README: all listed values are machine-learned estimates of what the stated method would give and should not be cited as calculations or measurements. Some random noise has been added.

Within surrogate r2SCAN, the impurity-modified work of separation for a film of Pd(001) on wolframite-type InTaO4(-111) with 0.56 ML of Cl at the interface (remark: not checked against measurements) comes to 0.1 J/m².
Turning to an overlayer of Al(001) on rock salt-type LiF(001) with 14.1 atoms/nm² of F at the buried interface (remark: not checked against measurements), the surrogate r2SCAN relaxed separation energy per unit area amounts to 0.4 J/m2.
With the surrogate r2SCAN functional, the work of separation (relaxed separated slabs minus the joined interface, per unit area, with the impurity on its preferred side) for the interface between Ce(001) and Zr-ended aluminium diboride-type ZrB2(0001) containing B at a coverage of 0.80 ML (remark: not checked against measurements) works out to about 3.3 J/m².
In this work, the relaxed work of separation for Mo2C(110) (ζ-Fe2N structure) covered first with S at a coverage of 1.18 ML and then with Tl(0001) (remark: not checked against measurements) at the surrogate r2SCAN level is 0.72 J/m².
Q: What is the surrogate r2SCAN+rVV10 relaxed adhesion energy (work per area to split the interface, minimized over which surface keeps the impurity) for the interface between Pd(111) and HfO2(101) (tetragonal zirconia structure) containing O at 1/4 monolayer coverage (remark: this method failed a lab check: a work of adhesion's change between two substrates)? A: 1.2 J/m2.
The surrogate r2SCAN relaxed separation energy per unit area for the interface between Au(111) and wolframite-type MgWO4(010) containing 9.5e14 O atoms per square centimetre (remark: not checked against measurements) is 0.17 J/m².
The table lists the surrogate r2SCAN work of adhesion (energy per area to part the interface into relaxed surfaces, leaving the impurity where the energy is lower) for the interface between TiN(001) and β-YF3-type YF3(010) containing an amount of H equivalent to 0.62 ML (remark: not checked against measurements) as 0.0 J/m².
The surrogate r2SCAN+rVV10 data give the work of separation after relaxation for Ag(001) in contact with Ti-ended Mn5Si3-type Ti5Si3(0001) across an interface containing 6.3e14 O atoms per square centimetre (remark: this method has passed no lab check, and failed one on pairs that react) as 0.9 J/m².
The surrogate r2SCAN+rVV10 value of the interfacial work of separation for Ag(111)/Zr-ended CaZrO3(010) (orthorhombic perovskite structure) with 4.2e14 atoms/cm² of Mn between film and substrate (remark: this method failed a lab check: a work of adhesion's change between two substrates) is 1.4 J/m2.
